Estimates for ideal, clean interfaces

formula  method  remark  W_sep [J m⁻²]
cubic YNiBi(110)/tetragonal CuInSe₂(110) interface  ML-estimated r²SCAN+rVV10  -  1.33
P-3m1 Ni2In3(10-10) on P-1 Ca2V2O7(001)  ML-estimated r²SCAN+rVV10  this method failed a lab check: work of separation  1
Pt(001)/ReO₃(110) stack  ML-estimated r²SCAN+rVV10  this method has passed no lab check, and failed one on pairs that react  0.75
cubic Cu₃Au(110)/orthorhombic SrRuO₃(010) interface  ML-estimated r²SCAN+rVV10  -  2.35
β-WP₂(021)/tetragonal TmOI(001) interface  ML-estimated r²SCAN+rVV10  this method failed a lab check: work of separation  0.18
P63/mmc La(0001) on Cmcm Hf3AlN(021)  ML-estimated r²SCAN+rVV10  -  2.51
cubic TiRu(100)/CsCl-type TbZn(111) interface  ML-estimated r²SCAN+rVV10  -  3.96
tetragonal Ni₃P(100)/cubic YZn(110) interface  ML-estimated r²SCAN+rVV10  -  3.48
hexagonal TaB₂(0001)/tetragonal Zr₂Ni(110) interface  ML-estimated r²SCAN+rVV10  -  6.13
hexagonal Hf₃Al₃C₅(0001)/orthorhombic BaMgF₄(010) interface  ML-estimated r²SCAN+rVV10  this method failed a lab check: work of separation  1.04
L12 Ni₃Si(110)/cubic Cs₂GeF₆(110) interface  ML-estimated r²SCAN+rVV10  this method failed a lab check: work of separation  0.57
tetragonal HgCdTe₂(112) [zincblende (110)]/tetragonal Ca₄As₂O(001) interface  ML-estimated r²SCAN+rVV10  -  0.46
orthorhombic V₆Si₅(011)/orthorhombic V₂MoO₈(010) interface  ML-estimated r²SCAN+rVV10  this method failed a lab check: work of separation  2.68
Ca(111) on YPO4(100) (zircon structure)  ML-estimated r²SCAN+rVV10  this method failed a lab check: a work of adhesion's change between two substrates  1.06
tetragonal YSi₂(103)/hexagonal CuScO₂(101̄0) interface  ML-estimated r²SCAN+rVV10  this method failed a lab check: work of separation  0.89
Al₃Sc(111)/LaInO₃(100) stack  ML-estimated r²SCAN+rVV10  this method failed a lab check: a work of adhesion's change between two substrates  2.03
hexagonal Nb₃S₄(112̄0)/tetragonal Ni₃P(110) interface  ML-estimated r²SCAN+rVV10  -  1.23
I4/m Nb5Te4(100) on R-3m B(01-12)  ML-estimated r²SCAN+rVV10  this method failed a lab check: work of separation  1.99
W(110)/W₂C(111) stack  ML-estimated r²SCAN+rVV10  this method has passed no lab check, and failed one on pairs that react  4.83
B2 ErMg(111)/cubic TaN(100) interface  ML-estimated r²SCAN+rVV10  -  2.56
La(111)/CaF₂(111) stack  ML-estimated r²SCAN+rVV10  this method failed a lab check: a work of adhesion's change between two substrates  0.58
fergusonite NdNbO₄(010)/tetragonal HfO₂(101) interface  ML-estimated r²SCAN+rVV10  -  1.57
cubic AuZn(110)/PbFCl-type BaHBr(001) interface  ML-estimated r²SCAN+rVV10  this method failed a lab check: work of separation  0.49
D03 Fe₃Al(100)/trigonal HfTe₂(0001) interface  ML-estimated r²SCAN+rVV10  -  1.23
orthorhombic Pd₃B(001)/rhombohedral Bi₃Se₄(0001) interface  ML-estimated r²SCAN+rVV10  -  1.24
cubic SrTiO₃(100)/cubic SrN₂O₆(100) interface  ML-estimated r²SCAN+rVV10  -  0.61
C15 ZrW₂(111)/rhombohedral PtTe(0001) interface  ML-estimated r²SCAN+rVV10  -  2.67
Os(0001)/AlF₃(101̄0) stack  ML-estimated r²SCAN+rVV10  this method failed a lab check: a work of adhesion's change between two substrates  0.34
CoAl(110) on Si-ended RuSi(111) (caesium chloride structure)  ML-estimated r²SCAN+rVV10  this method has passed no lab check, and failed one on pairs that react  3.5
Ccce AuSn4(010) on Pm-3m Ti3AlN(100)  ML-estimated r²SCAN+rVV10  -  2.29
R-3c Ga2O3(10-11) on Fm-3m LaP(100)  ML-estimated r²SCAN+rVV10  -  1.4
fcc Pt(111)/cubic TiRu(110) interface  ML-estimated r²SCAN+rVV10  -  5.71